Properties predicted by machine learning for real and hypothetical materials (not simulated directly).

Task: estimate the ML-r2SCAN meta-GGA result for Au2ZnMg5 [P6_3/mmc, #194].
Answer: states at the Fermi level 0.29 per eV per atom

Q: What does ML-r2SCAN meta-GGA give for AgRe8KTe2 [Pm, #6]?
A: The states at the Fermi level is 0.37 per eV per atom.

Task: estimate the ML-r2SCAN meta-GGA result for Pd11Co5Mg7Y28 [Cmm2, #35].
Answer: states at the Fermi level 0.7 per eV per atom

Q: What does ML-r2SCAN meta-GGA give for W2Ni4Zn7V3La2 [P-43m, #215]?
A: The states at the Fermi level is 0.59 per eV per atom.